Surrogate-model predictions

Task: estimate the estimated r2SCAN+rVV10 result for hexagonal AlB2 (10-11)/monoclinic As2Te3 (100) (remark: this method failed a lab check: work of separation).
Answer: interface separation energy 0.42 J/m^2

Task: estimate the estimated r2SCAN+rVV10 result for TaN (11-20) [P-62m]/cubic NbRh3 (110).
Answer: interface separation energy 3.24 J/m^2

Q: What does estimated r2SCAN+rVV10 give for P63/mcm Ti5Si3(10-10) on Pm-3m VTc(110)?
A: The interface separation energy is 5.49 J/m^2.

Task: estimate the estimated r2SCAN+rVV10 result for cubic TaC (100)/rhombohedral Sb2Te3 (0001) (remark: this method failed a lab check: work of separation).
Answer: interface separation energy 0.69 J/m^2

Task: estimate the estimated r2SCAN+rVV10 result for a Ce (111)/rock salt-structured MgO (001) stack (remark: this method failed a lab check: a work of adhesion's change between two substrates).
Answer: work of interfacial separation per unit area 0.95 J/m^2

Q: What does estimated r2SCAN+rVV10 give for hexagonal MoS2 (0001)/orthorhombic HfGeTe4 (010)?
A: The interface separation energy is 0.2 J/m^2.

Q: What does estimated r2SCAN+rVV10 give for monoclinic NbTe2 (10-1)/trigonal Hf2N2S (01-11) (remark: this method failed a lab check: work of separation)?
A: The interface separation energy is 0.77 J/m^2.

Q: What does estimated r2SCAN+rVV10 give for tetragonal YB4 (100)/hexagonal YSF (0001) (remark: this method failed a lab check: work of separation)?
A: The interface separation energy is 1.47 J/m^2.

Task: estimate the estimated r2SCAN+rVV10 result for cubic Na3OCl (110)/monoclinic Ga2Se3 (010).
Answer: interface separation energy 1.01 J/m^2

Q: What does estimated r2SCAN+rVV10 give for cubic Ti3AlC (100)/trigonal HfTe2 (0001)?
A: The interface separation energy is 1 J/m^2.

Q: What does estimated r2SCAN+rVV10 give for hexagonal Co (0001)/orthorhombic Ni2Ge (101)?
A: The interface separation energy is 3.68 J/m^2.

Task: estimate the estimated r2SCAN+rVV10 result for P-6m2 WC(10-10) on P63/mmc Sr(0001).
Answer: interface separation energy 2.59 J/m^2

Q: What does estimated r2SCAN+rVV10 give for hexagonal TaGe2 (0001)/trigonal CaI2 (0001) (remark: this method failed a lab check: work of separation)?
A: The interface separation energy is 0.31 J/m^2.

Q: What does estimated r2SCAN+rVV10 give for orthorhombic LaRhO3 (110)/orthorhombic RuAl2 (101)?
A: The interface separation energy is 2.68 J/m^2.

Q: What does estimated r2SCAN+rVV10 give for cubic VN (100)/orthorhombic Cu3Al (021)?
A: The interface separation energy is 1.66 J/m^2.

Task: estimate the estimated r2SCAN+rVV10 result for Fm-3m Co2FeSi(110) on R-3c AlF3(10-14) (remark: this method failed a lab check: work of separation).
Answer: interface separation energy 0.49 J/m^2

Q: What does estimated r2SCAN+rVV10 give for Pm-3m YbHg(110) on P63/mmc WB2(10-12)?
A: The interface separation energy is 2.46 J/m^2.

Task: estimate the estimated r2SCAN+rVV10 result for Fm-3m KH(100) on P-4m2 AlGaAs2(100) [zincblende (110)].
Answer: interface separation energy 0.44 J/m^2

Task: estimate the estimated r2SCAN+rVV10 result for a Co (0001)/rock salt-structured TiC (001) stack (remark: this method has passed no lab check, and failed one on pairs that react).
Answer: work of interfacial separation per unit area 3.28 J/m^2

Q: What does estimated r2SCAN+rVV10 give for cubic FeSi (100)/tetragonal AuBr (001)?
A: The interface separation energy is 0.95 J/m^2.

Task: estimate the estimated r2SCAN+rVV10 result for tetragonal In (101)/orthorhombic V2C (010).
Answer: interface separation energy 2.75 J/m^2

Q: What does estimated r2SCAN+rVV10 give for tetragonal Hf3Ge (110)/orthorhombic NdRhO3 (100) (remark: this method failed a lab check: work of separation)?
A: The interface separation energy is 5.57 J/m^2.

Q: What does estimated r2SCAN+rVV10 give for orthorhombic BaZnF4 (010)/hexagonal SrCuAs (10-10)?
A: The interface separation energy is 0.43 J/m^2.

Task: estimate the estimated r2SCAN+rVV10 result for W (110) [Im-3m]/cubic Ba2MgWO6 (111) (remark: this method failed a lab check: work of separation).
Answer: interface separation energy 1.36 J/m^2